Neural-network predictions for known or invented materials.

## Fm-3m TbAs(100) on Cm AlGa3N4(010) [wurtzite (11-20)]
ML-r2SCAN+rVV10 results
remark: this method failed a lab check
work of separation: 1.10 J/m²